Learned estimates of DFT results for possibly hypothetical materials:

Fm-3m VH2(111) on Pnma NiSi(011); ML-r2SCAN+rVV10; shortest distance across the interface 1.65 Å
In(001)/Li2CeN2(0001) junction; ML-r2SCAN+rVV10; shortest distance across the interface 2.29 Å
CdP2(100)/AlGaN2(100) [wurtzite (11-20)] junction; ML-r2SCAN+rVV10; shortest distance across the interface 2.20 Å
Ca3BiN(110)/InGaO3(11-20) junction; ML-r2SCAN+rVV10; shortest distance across the interface 2.13 Å
α-W(110)/Na2Se(110) junction, coincidence cell 2; ML-r2SCAN+rVV10; shortest distance across the interface 2.66 Å
RbTmS2(10-14)/hexagonal BN(0001) junction; ML-r2SCAN+rVV10; shortest distance across the interface 3.37 Å
TaC(100)/Fe4N(111) junction; ML-r2SCAN+rVV10; shortest distance across the interface 1.98 Å
I-43d Bi4Ge3O12(110) on I4/mmm La2O2Te(101); ML-r2SCAN+rVV10; shortest distance across the interface 2.10 Å
AlTi4N3(0001)/AlN(11-20) junction, coincidence cell 4; ML-r2SCAN+rVV10; shortest distance across the interface 2.10 Å
P4/nmm LaCuOS(001) on Pbam PbZrO3(001); ML-r2SCAN+rVV10; shortest distance across the interface 1.98 Å
Fm-3m LuN(100) on Pm-3m CoAl(100); ML-r2SCAN+rVV10; shortest distance across the interface 1.94 Å
NdSF(001)/SrGd2O4(001) junction; ML-r2SCAN+rVV10; shortest distance across the interface 2.27 Å